Formula & Symmetry & Functional & Result \\
\hline
tantalum aluminum carbide (Ta$_{4}$AlC) & Pm & ML-r²SCAN & cohesive energy 7.55 eV/atom \\
intermetallic Ca$_{2}$CoIn$_{8}$ & P4/mmm & ML-r²SCAN & V/N 23.8 Å³/atom \\
strontium rhodium arsenide (SrRh$_{2}$As) & Cmcm & ML-r2SCAN+rVV10 & crystal density 7.79 g/cm³ \\
intermetallic Na$_{3}$La$_{3}$Zn$_{3}$Ag & C2/m & ML-r²SCAN & second-order elastic constant C$_{12}$ 20 GPa \\
HfTaIr6 & P4/mmm & ML-r²SCAN & Weiss temperature 91 K \\
Sr5B2As6 & Pbam & ML-r2SCAN+rVV10 & minimum lattice thermal conductivity κ$_{min}$ 0.607 W m⁻¹ K⁻¹ \\
intermetallic CaRhSn$_{3}$ & I4mm & ML-r²SCAN & Debye temperature θ$_{D}$ 191 K \\
PtF3 & R-3 & ML-r²SCAN & v$_{t}$ 1.47 km s⁻¹ \\